Calculated results with some random noise added

compound & symmetry & system & functional & ε(0/-1) referenced to the valence band edge [eV] \\
\hline
monoclinic HfO2 & P21/c & complex of Lu occupying one Hf site and Nb substituting for Hf at nearest-neighbour separation & approximate HSE06 & 4.65 \\